However they are worded, all statements below give machine-learned estimates of the named method's results, not calculations or measurements. Some random noise has been added.

For a pair made of Mo replacing Al and Se replacing N in 2H-AlN, the binding energy (positive if they attract) (between neutral defects) at the ML-estimated HSE06 level of theory is 1.0 eV.
Going by ML-estimated HSE06, the E_b (neutral defects, positive means attraction) for Re_Hf-Cu_i in HfZrO4 (Pc, ordered alloy structure) should be 3.9 eV.
Note on the H_O–Sb_O center in rhombohedral lanthanum aluminate (R-3c): complex binding energy (neutral defects, positive means attraction) with ML-estimated HSE06 is 0.71 eV.
Based on ML-estimated HSE06, the pair binding energy (neutral defects, positive = bound) for the complex formed by Ge incorporated on the Zn sublattice and a Nb interstitial defect in wurtzite ZnO is estimated at 0.8 eV.
The ML-estimated HSE06 result for the binding energy (positive if they attract) (between neutral defects) of H on O's site next to interstitial F in HfZrO4 (Pc, an ordered alloy) is 2.0 eV.
Question: For S(i)-O(N) in alpha-gallium mononitride, what is the binding energy E_b for neutral defects (positive if bound) in ML-estimated HSE06? Answer: about 2.60 eV.
The neutral complex binding energy that ML-estimated HSE06 assigns to monolayer MoS2 containing an extra W atom on the monolayer and Be substituting for Mo as nearest neighbours is 5.16 eV.
